ML-r²SCAN+SOC predicts that monoclinic NbO$_{4}$Y (Cm, monoclinic) has a valence spin splitting of 0.52 meV.
ML-r²SCAN+SOC gives trigonal Cl$_{6}$CsIrSr (P312, trigonal) a valence spin splitting of 45.10 meV.
ML-r²SCAN+SOC predicts that Cs4SrCd3F12 (Im-3m) has a valence spin splitting of 0.00 meV.
ML-r²SCAN+SOC gives monoclinic AmO$_{6}$SbSr$_{2}$ (C2/m, monoclinic) a valence spin splitting of 0.00 meV.
ML-r²SCAN+SOC gives monoclinic Br$_{7}$InZr (Pc, monoclinic) a valence spin splitting of 18.33 meV.
ML-r²SCAN+SOC gives Cd2AuAlSe4 (I-42m) a valence spin splitting of 22.85 meV.
ML-r²SCAN+SOC predicts that C13H10As2O6S (Pmc21) has a valence spin splitting of 0.03 meV.
ML-r²SCAN+SOC predicts that Li6MgO4 (P63mc) has a valence spin splitting of 0.01 meV.
ML-r²SCAN+SOC gives trigonal BrCa$_{6}$Cl$_{2}$N$_{3}$ (P-3m1, trigonal) a valence spin splitting of 0.00 meV.
ML-r²SCAN+SOC gives monoclinic Nd$_{4}$O$_{25}$Sr$_{10}$Y$_{6}$ (C2, monoclinic) a valence spin splitting of 0.21 meV.
ML-r²SCAN+SOC gives RbSnCl2F (P21/m) a valence spin splitting of 0.00 meV.
ML-r²SCAN+SOC predicts that NaK3F4 (Cmmm) has a valence spin splitting of 0.00 meV.